Surrogate-model predictions

{"formula": "monoclinic Ir4Si5(001) grown on hcp Tl(0001)", "xc": "ML-predicted r²SCAN+rVV10", "work of separation [J m⁻²]": 1.7}
{"formula": "orthorhombic Mo2C(101) grown on L21 Co2FeAl(111)", "xc": "ML-predicted r²SCAN+rVV10", "work of separation [J m⁻²]": 4.7}